ML estimates for real and hypothetical materials (not calculations)

Calculations on the zirconium molybdenum oxide Zr2MoO6 (P-1) with ML-r2SCAN+U yield a hole effective mass mh* of 3.03 m0.